These calculated values have been blurred a little, so none is exact

With approximate HSE06, we obtain for Ga on Si's site next to a vacancy of Si in 4H-SiC [P63mc] (remark: Ga_Si–v_Si(0) can rearrange into a lower defect; Ga_Si–v_Si can rearrange into a lower defect; v_Si can rearrange into a lower defect) a binding energy (positive if they attract) (Ga_Si(0) + v_Si(0) → Ga_Si–v_Si(0)) of 0.46 eV.
With approximate HSE06, we obtain for one Sn atom in place of a host Zn atom adjacent to In substituting for Zn in wurtzite ZnO [P63mc] a location of ε(+2/+1) above the valence band edge of 2.56 eV.
Calculations on the F_O-V_Ga complex in β-Ga2O3 with approximate HSE06 (remark: v_Ga can rearrange into a lower defect) yield a fixed-charge binding energy for F_O(+1) + v_Ga(-3) → F_O–v_Ga(-2) of 2.36 eV.
Calculations on Mg on Hf's site next to S on O's site in monoclinic HfO2 with approximate HSE06 yield a pair binding energy at total charge 0 of 1.86 eV.
With approximate HSE06, we obtain for the first-neighbour pair formed by Bi substituting for Si and substitutional Al on the Si site in diamond cubic Si [Fd-3m] a Fermi-level-dependent binding energy at mid-gap of 0.4 eV.
With approximate HSE06, we obtain for interstitial O next to interstitial O in α-Al2O3 a binding energy, neutral complex from neutral partners of 0.74 eV.
With approximate HSE06, we obtain for one F atom in place of a host O atom with the Al_Sn substitutional defect as its nearest neighbour in rutile SnO2 [P42/mnm] an association energy for Al_Sn(-1) + F_O(+1) → Al_Sn–F_O(0) of 0.91 eV.
Calculations on In at a Ga site beside a Cu atom occupying a Ga site in zinc-blende GaAs with approximate HSE06 yield a pair binding energy (Cu_Ga(-1) + In_Ga(0) → Cu_Ga–In_Ga(-1)) of 0.19 eV.
Calculations on silicon in place of one hafnium atom next to substitutional strontium on the hafnium sublattice in HfZrO4 [Pc] (an ordered alloy) with approximate HSE06 (remark: some electrons of Si_Hf(-2) may be the host's own) yield an equilibrium binding energy at the conduction band's bottom of -0.47 eV.
With approximate HSE06, we obtain for an O interstitial beside an O atom at an interstitial site in monoclinic ZrO2 [P21/c] a binding energy (positive if they attract) (O_i(-2) + O_i(0) → O_i–O_i(-2)) of -0.04 eV.
Calculations on F on O's site next to Si on Hf's site in hafnon, HfSiO4 with approximate HSE06 (remark: F_O–Si_Hf(-5) can rearrange into a lower defect; some electrons of F_O–Si_Hf(-5) may be the host's own; F_O–Si_Hf(-5) may not be converged) yield a E(-1/-5) − E_VBM of 7.02 eV.
Calculations on the 1NN complex of the Mg_Si substitutional defect with one C atom in place of a host Si atom in beta-Si3N4 with approximate HSE06 (remark: the host may rearrange around C_Si–Mg_Si(+1)) yield an energy of the +1/0 transition below the conduction band bottom of 5.31 eV.
With approximate HSE06, we obtain for Pd on interstitial sites, q = 0 in rhombohedral LiTaO3 (remark: In r2SCAN a form with the displaced host atom further from the guest, or the host further rearranged, lies up to 0.4 eV below the lowest compact form) a migration energy (within the (0 0 1) plane) of 0.23 eV.
Calculations on a vacancy of Si next to interstitial F in SiGe, ordered as zinc blende (the real alloy is random) with approximate HSE06 (remark: v_Si–F_i(+1) can rearrange into a lower defect; v_Si–F_i(0) can rearrange into a lower defect) yield an energy of the +1/0 transition below the conduction band bottom of 1 eV.
Calculations on a nearest-neighbor pair of gallium at an antimony site and beryllium on the gallium site in zinc-blende GaSb [F-43m] with approximate HSE06 yield a complex binding energy for total charge -3 of -0.93 eV.
With approximate HSE06, we obtain for Al on Si's site next to Ge on Si's site in α-quartz SiO2 a complex binding energy with E_F at the valence band's top of 0.36 eV.
Calculations on vacancy-mediated Ni diffusion in TiSi2 [Fddd] (C54, on Ti's site, paired with a vacancy of Ti) with approximate r2SCAN yield a kinetic barrier to long-range diffusion (along [1 1 0]) of 4.04 eV.
With approximate DFT (r2SCAN), we obtain for vacancy-mediated vanadium diffusion on the Ta sublattice in TaC [#225] (rock-salt) (remark: The lowest form has the vacancy as far from the guest as the definition allows, so they may repel, and be kept together only by the definition) a migration barrier (in all three dimensions) of 4.68 eV.
With approximate HSE06, we obtain for the Zn_In substitutional defect next to Zn at a site normally held by In in bixbyite In2O3 (remark: the host may rearrange around Zn_In–Zn_In(+2); the host may rearrange around Zn_In(+1)) a stabilization energy of the pair in Zn_In(+1) + Zn_In(+1) → Zn_In–Zn_In(+2) of 1.15 eV.
Calculations on He(i)(0) in WS2 (bulk 2H) with approximate r2SCAN yield a kinetic barrier to long-range diffusion (within the (0 0 1) plane) of 0.66 eV.
With approximate HSE06, we obtain for Mn(i) in charge state +2 in zinc-blende ZnSe (unpaired electrons: 5) a kinetic barrier to long-range diffusion (in all three dimensions) of 0.46 eV.
Calculations on Pt on the Ni site paired with a Ni vacancy in Ni [Fm-3m] (fcc) with approximate r2SCAN yield an energy barrier for diffusion (excluding formation) (in all three dimensions) of 1.54 eV.
Calculations on interstitial H next to interstitial H in CaF2 [Fm-3m] with approximate HSE06 yield a binding energy at E_F = mid-gap of 1.19 eV.
Calculations on Ca on Al's site next to O on N's site in wurtzite AlN with approximate HSE06 yield a transition level above valence band (+1/0) of 0.67 eV.